These calculated values have been blurred a little, so none is exact

formula & space group & system & theory & rate-limiting migration barrier (within the (1 0 0) plane) [eV] \\
\hline
HfO2 & P21/c & As interstitial in the -1 charge state, monoclinic & approximate r2SCAN & 1.7 \\